Approximate values from a learned model for materials that may not exist (not calculations):

## Al5Cu4La2 [Fmmm, no. 69]
ML-DFT-r2SCAN results
bulk elastic modulus: 89 GPa

## Ni8Cu3InScMg3 [Pmma, no. 51]
ML-r2SCAN+rVV10 results
plasma energy: 3.9 eV